Rough figures, taken from calculations and perturbed at random.

For Li_i at the Si₀.₅Ge₀.₅/Si(001) heterointerface (1.69×10¹⁴ atoms/cm²) (remark: the alloy is an ordered stand-in), we find the approximate DFT-HSE06 partition energy (inside Si0.5Ge0.5 less inside Si) to be about -0.2 eV.
If you need the transition level above valence band (+1/0) for N on O's site next to Y on Ge's site in α-quartz GeO2 (P3121) (remark: N_O–Y_Ge can rearrange into a lower defect; the host may rearrange around N_O–Y_Ge(+1)), approximate DFT-HSE06 gives about 2.9 eV.
As for Ga on Zn's site next to Hf on In's site in InGaZnO4 (P2/m, an ordered alloy), the binding energy (positive if they attract) (between neutral defects) with approximate DFT-HSE06 comes out at about -0.36 eV.
Density functional theory with approximate DFT-r2SCAN puts the metastable transition level above valence band (0/-1) for O incorporated on the C sublattice paired with N incorporated on the C sublattice (OC–NC) in 4H-CSi at about 2.44 eV.
The binding energy (positive if they attract) (N_O(0) + N_O(+1) → N_O–N_O(+1)) for N incorporated on the O sublattice paired with N incorporated on the O sublattice (NO–NO) in hexagonal GeO₂, according to approximate DFT-r2SCAN, is about 2.41 eV.
The approximate DFT-r2SCAN functional places the unrelaxed work of separation for crystalline NiW on amorphous HfSiO4 with 7 O/nm² between them (remark: a learned potential made the glass) at about 0.9 J/m².
Approximate r2SCAN (Ansatz) | a Σ9(221) grain boundary in Co with C in hole 1 and C in hole 3 | segregation energy per defect | -0.66 eV
In the approximate DFT-HSE06 description of a N vacancy paired with Sc incorporated on the Ga sublattice (VN–ScGa) in GaN, the binding energy (positive if they attract) (between neutral defects) is about 0.56 eV.
The binding energy (positive if they attract) (Ca_Ga(-1) + Ga_i(+1) → Ca_Ga–Ga_i(0)) for Ca on Ga's site next to interstitial Ga in wurtzite GaN (P63mc), according to approximate DFT-r2SCAN, is about 1.34 eV.
For a system consisting of tetragonal AgAlTe₂(110) with a cubic Mo₃Ge(110) overlayer (remark: this method failed a lab check: work of separation), the approximate r2SCAN+rVV10 work of separation is about 2.98 J/m².
With approximate DFT-r2SCAN, the free energy of segregation to grain boundaries for a solid solution of lithium in copper at a temperature of 800 K is about -0.30 eV.
The short answer is that the approximate r2SCAN+rVV10 with HSE06 band edges hole barrier for the NbC(100)–1L arsenene interface (remark: this method failed a lab check: a barrier's change between two contacts, against spectra) is about 1.77 eV.
Approximate DFT-HSE06 binding energy (positive if they attract) (between neutral defects) for Mg incorporated on the Al sublattice paired with Hf incorporated on the Al sublattice (MgAl–HfAl) in AlN: 4.9 eV.
With the approximate DFT-HSE06 functional, the binding energy (positive if they attract) (between neutral defects) for Sn incorporated on the Ga sublattice paired with Al incorporated on the Ga sublattice (SnGa–AlGa) in GaInO₄Zn (P2/m, atomically ordered alloy) works out to about 0.13 eV.
With approximate DFT-r2SCAN, the unrelaxed work of separation for HfO₂ covered by crystalline NbZr, with 4.5 interfacial O atoms per nm² (remark: a learned potential made the glass) is about 4.40 J/m².
Approximate DFT-r2SCAN puts the transition level above valence band (0/-1) for Zn incorporated on the Sn sublattice paired with Sb incorporated on the Sn sublattice (ZnSn–SbSn) in rutile O₂Sn at 0.0 eV.
Approximate DFT-HSE06 | P incorporated on the Si sublattice paired with a C antisite on the Si site (PSi–CSi) in 4H-CSi (P6₃mc) | binding energy (positive if they attract) (between neutral defects) | about 0.12 eV
